A fitted model's guesses for materials that may not exist

1. Rh2InH2 (space group R3m): ML-r2SCAN+rVV10 estimated energy band gap 0.00 eV
2. dithulium trisulfide (space group P2_1/m), Zn_Tm center: an ML model of the study of a defect (r2SCAN, against HSE06's band edges, with one trapped carrier's self-interaction removed) (remark: further charges may be stable) defect formation energy at mid-gap under the most favorable growth conditions 1.02 eV
3. C24H19ClO5S (space group P1): ML-r2SCAN+rVV10 CBM effective mass 10.1 m₀
4. Sr3Ga2MoO9 (space group P-3m1): ML-r²SCAN electronic dielectric constant 4.80
5. P-3m1 NiTe2(0001) on R-3 MnTiO3(10-14): ML-r2SCAN+rVV10 with HSE06 band edges (remark: this method failed a lab check) Schottky barrier to the conduction band 1.58 eV
6. (NO)(SbF6) (space group P2_12_12_1): ML-r2SCAN+rVV10 shear modulus μ 11.5 GPa
7. CaGeN2 (space group Pna21), (120) surface: ML-r2SCAN+rVV10 E_surf 1.65 J m⁻²
8. ordered Mg0.5Cd0.5Se (space group P-4m2), O_Se center, at the chemical potential limit most favorable to the defect: ML-r2SCAN+rVV10 with HSE06 band edges (remark: further charges may be stable) ΔH_f (E_F = E_VBM + E_g/2) 1.54 eV